Estimates, from a fitted model

# ML-estimated heat of formation [eV/atom]; ML-estimated volume per atom V₀ [Å³]; ML-estimated thermal conductivity λ [W/mK]
La11TaPd2O21 is -3.4 15.56 2.41
Zn2As3S9 is -0.32 23.2 1.94
yttrium lead oxide (Y2Pb2O7) is -2.4 13.57 1.76
intermetallic NbAl0.4Cu1.6 is -0.18 14.14 19.1
chromium sulfide (Cr3S2) is -0.61 13.96 4.37
vanadium germanide (VGe) is -0.34 14.52 7.2
B4.162P0.06C is -0.14 7.69 85
Br6Co4Se is -0.64 25.3 1.85
intermetallic Na15In4 is -0.07 32.8 21.3
zirconium iodide (ZrI4) is -1.0 41.2 0.75
intermetallic MnRh19 is -0.01 13.83 83
Si4Au3 (C2/m) is -0.04 17.49 27.9
cadmium mercury selenide (Cd0.72Hg0.28Se) is -0.58 28.2 1.55
Sm2Hg9Te3Se9 is -0.59 28.4 0.388
Ti2ZnCo3 is -0.39 12.87 21.5
C2Y2 is -0.56 16.96 15.6
RhClO is -0.9 16.10 14.3
Hf3Zn2H2N6 is -1.0 11.08 3.66
gallium hydride (GaH3) is 0.17 13.24 6.0
cobalt zinc sulfide (Co0.96Zn0.04S0.89) is -0.51 14.43 6.5
aluminum gallium oxide (Al0.03Ga1.97O3) is -2.3 10.42 10.2
scandium nickel sulfide (Sc2NiS4) is -1.7 18.89 2.64
lithium germanide (LiGe2) is -0.19 18.57 9.0
MgTi4N6 is -1.6 10.31 7.1
cesium gallium selenide (Cs2Ga4Se7) is -1.0 30.6 0.87
Ga2CoSO6 is -1.7 12.56 2.61
NaH2ClO (Pm-3m) is -1.5 13.62 1.99
copper silicide (Cu3Si) is -0.09 11.92 84
indium tin chloride (In3Sn5Cl19) is -1.2 26.9 0.65
copper oxide (Cu4O6) is -0.48 10.03 13.2
LiIO2F2 is -1.5 13.74 0.86
PbSiF6 is -3.0 12.50 1.41